These calculated values have been blurred a little, so none is exact.

For the lowest total energy found for defects 3.96 Å apart minus that of the nearest pair in the 0 charge state for the Nb-Cl pair (Nb<sub>W</sub>–Cl<sub>S</sub>) in tungstenite (tungsten(IV) sulfide) (P6<sub>3</sub>/mmc), the approximate r²SCAN value is about 0.68 eV.
Within approximate HSE06+SOC, the valence band offset of Zn<sub>0.3125</sub>Mg<sub>0.6875</sub>S with respect to Ge for Zn0.3125Mg0.6875S/Ge on GaAs(110) comes to -2.9 eV.
Applied to Si0.71875Ge0.28125/Si on Si(110), approximate HSE06+SOC gives the conduction band offset of Si with respect to Si<sub>0.71875</sub>Ge<sub>0.28125</sub> as about -0.03 eV.
The approximate HSE number for the 3D migration barrier of In<sub>i</sub> migration in ZnTe (zinc telluride) (+3 charge state) (remark: In r2SCAN a form with the displaced host atom further from the guest, or the host further rearranged, lies up to 0.9 eV below the lowest compact form) is 0.66 eV.
Checked the approximate r2SCAN+rVV10 with HSE06 band edges conduction band offset of YNiBi with respect to SiC for F-43m YNiBi(110) on F-43m SiC(110) and got -0.36 eV.
The short answer is that the approximate r²SCAN energy of an interstitial at the interface relative to the main interface site for Li as an interstitial at the interface of Si0.5Ge0.5 on Si(110) (1.19×10¹⁴ per cm²) (remark: the alloy is an ordered stand-in) is about 0.01 eV.
Approximate HSE | the Ti-Ca pair (Ti<sub>Hf</sub>–Ca<sub>Hf</sub>) in m-hafnium(IV) oxide | metastable double acceptor level (-/2-) above E<sub>v</sub> | 0.7 eV
The entry for substitutional Al on the Ga or In site at the In<sub>0.5</sub>Ga<sub>0.5</sub>As/InP(001) heterointerface (1.43×10¹⁴ atoms/cm²) records the approximate r²SCAN E<sub>seg</sub> (relative to bulk In<sub>0.5</sub>Ga<sub>0.5</sub>As) as about -0.2 eV.
Using approximate HSE, we find that the E<sub>seg</sub> (relative to bulk Si<sub>0.75</sub>Ge<sub>0.25</sub>) for Pb substituting for Ge or Si at the Si<sub>0.75</sub>Ge<sub>0.25</sub>/Si(001) heterointerface (1.69×10¹⁴ atoms/cm²) (remark: the alloy is an ordered stand-in) is 0.07 eV.
The approximate r²SCAN E<sub>seg</sub>,min for a solid solution of magnesium in aluminum at a temperature of 850 K is -0.6 eV.
If approximate r²SCAN is used for crystalline Ni3Ru on amorphous Al2O3 with 4.5 O/nm² between them (remark: a learned potential made the glass), the resulting rigid work of separation is about 2.20 J/m^2.
